Throughout this document, values are a machine-learned model's estimates of what the named functional would produce, not calculations or measurements. Some random noise has been added.

The ML-estimated r2SCAN+rVV10 prediction for the relaxed separation work (lower of the values for leaving the impurity on the film or on the substrate) of Cu(111) on BaO-ended cubic perovskite-type BaZrO3(001) with an amount of Mn equivalent to 0.15 ML trapped beneath the film (remark: this method failed a lab check: a work of adhesion's change between two substrates) is about 1.1 J/m².
The ML-estimated r2SCAN functional places the relaxed separation energy per unit area for the Cr(110)/LiTaO3(10-10) (lithium niobate structure) stack with 12.1 atoms/nm² of H between the layers (remark: not checked against measurements) at 0.3 J/m2.
The film-substrate work of separation (including relaxation, with the impurity remaining on the surface where it is more stable) obtained with ML-estimated r2SCAN for the Ti(0001)/rutile-type SnO2(110) junction incorporating Mg at a dose of 8.2e14 cm^-2 (remark: not checked against measurements) is 5.17 J/m².
Modelling Mo(110) in contact with ZrC(110) (rock salt structure) across an interface containing Zr at 11.2 atoms per nm² (remark: this method has passed no lab check, and failed one on pairs that react) with ML-estimated r2SCAN+rVV10, one finds that the relaxed film-substrate work of separation is 3.86 J/m2.
The relaxed adhesion energy (work per area to split the interface, minimized over which surface keeps the impurity) for a film of Pt(001) on In2O3(0001) (corundum structure) with 3.8 H atoms per square nanometre at the interface (remark: not checked against measurements), according to ML-estimated r2SCAN, is 0.9 J/m².
The ML-estimated r2SCAN functional places the interfacial work of separation (both surfaces relaxed, impurity retained by the one that binds it more strongly) for an interface holding O at an areal density of 9.2 nm^-2 between Rh(111) and ThO2(111) (fluorite structure) (remark: not checked against measurements) at 0.8 J/m2.
The ML-estimated r2SCAN+rVV10 data give the relaxed separation energy per unit area for Pd(111) in contact with α-MoB-type MoB(112) across an interface containing 3.5 Si atoms per square nanometre (remark: this method has passed no lab check, and failed one on pairs that react) as about 3.2 J/m2.
